Neural-network predictions for materials that may not exist:

crystal; symmetry; method; predicted band gap [eV]
Cu3RhLa4; I-4m2, tetragonal; ML-r²SCAN; 0.0